Properties predicted by machine learning for known or invented materials:

C8H12Cl2N6O4 (space group C2/c) by ML-r2SCAN+rVV10 shifted to the HSE06 gap -> static refractive index n(0) 1.8
GeSeS (space group Fdd2) by ML-r2SCAN shifted to the HSE06 gap -> static refractive index n(0) 2.4
Y12Mg2CdTe21 (space group Cm) by ML-r2SCAN+rVV10 shifted to the HSE06 gap -> static refractive index n(0) 2.9
C30H36Cl2O2 (space group P-1) by ML-r2SCAN+rVV10 shifted to the HSE06 gap -> static refractive index n(0) 1.7
C12H36Cl2As4S (space group I-42m) by ML-r2SCAN+rVV10 shifted to the HSE06 gap -> static refractive index n(0) 1.8
Mg2AlBO4F2 (space group Pnma) by ML-r2SCAN shifted to the HSE06 gap -> static refractive index n(0) 1.55
Cl2 F4 K2 Pd1 (space group P1) by ML-r2SCAN+rVV10 shifted to the HSE06 gap -> static refractive index n(0) 1.8
Br6 Li2 Na1 Sb1 (space group R-3) by ML-r2SCAN+rVV10 shifted to the HSE06 gap -> static refractive index n(0) 2.1
S6 Sc1 Y3 (space group P21/m) by ML-r2SCAN shifted to the HSE06 gap -> static refractive index n(0) 2.5
ordered Mg0.8Zn0.2Te (space group I-4) by ML-r2SCAN+rVV10 shifted to the HSE06 gap -> static refractive index n(0) 2.3
Cl5 I18 Pa1 S6 Sn15 (space group R3) by ML-r2SCAN+rVV10 shifted to the HSE06 gap -> static refractive index n(0) 2.6
K12GaAg2Br11 (space group R3c) by ML-r2SCAN+rVV10 shifted to the HSE06 gap -> static refractive index n(0) 1.7